crystal  space group  system  functional  result
Sr2MgPoO6  R-3  -  ML-hybrid DFT (HSE06)  electronic contribution to the dielectric constant 3.88
RbBi2P2H5O11  No. 8  -  ML-hybrid DFT (HSE06)  predicted bandgap energy 5.23 eV
Pt5AuAl4  R-3m  -  ML-DFT (r2SCAN)  predicted bandgap energy 0.00 eV
SrIn3  No. 164  neutral Vac_Sr defect, Sr-rich  ML-DFT (r2SCAN)  formation energy 2.05 eV